# Machine-learning estimates for real and hypothetical materials (not first-principles results)

At the ML-r2SCAN+rVV10 shifted to the HSE06 gap level, Cs3Se2O (P-62m, no. 189) shows a photon energy hν at the 10 per micron onset of direct absorption of 3.84 eV.

According to ML-r2SCAN shifted to the HSE06 gap, Ba2NaSr2CuC2O10 (Cm) has a photon energy hν at the 10 per micron onset of direct absorption of 4.60 eV.

At the ML-r2SCAN shifted to the HSE06 gap level, Be5Te3Se2 (C2, no. 5) shows a photon energy hν at the 10 per micron onset of direct absorption of 4.50 eV.

According to ML-r2SCAN+rVV10 shifted to the HSE06 gap, Cs2Tl2SeS (Amm2, no. 38) has a photon energy hν at the 10 per micron onset of direct absorption of 2.56 eV.

At the ML-r2SCAN shifted to the HSE06 gap with spin–orbit coupling level, RbBaBi (P6_3/mmc, no. 194) shows a photon energy hν at the 10 per micron onset of direct absorption of 1.57 eV.

According to ML-r2SCAN+rVV10 shifted to the HSE06 gap, Li2TlSbBr6 (R-3, no. 148) has a photon energy hν at the 10 per micron onset of direct absorption of 3.43 eV.

According to ML-r2SCAN+rVV10 shifted to the HSE06 gap, C12H10Br2O3 (P-1) has a photon energy hν at the 10 per micron onset of direct absorption of 4.35 eV.

According to ML-r2SCAN+rVV10 shifted to the HSE06 gap, (C2H10N2)Br2 (C2/m) has a photon energy hν at the 10 per micron onset of direct absorption of 6.38 eV.